These calculated values have been blurred a little, so none is exact

wurtzite GaN, complex of As at a N site and B on the Ga site; approximate HSE06 (remark: As_N–B_Ga(+4) may not be converged); binding energy (attraction positive) for As_N(+1) + B_Ga(+1) + 2 h⁺ → As_N–B_Ga(+4) 2.39 eV
4H-SiC [P63mc], P_C-C_i pair; approximate HSE06; binding energy (positive if they attract) (P_C(+1) + C_i(+1) → P_C–C_i(+2)) -0.2 eV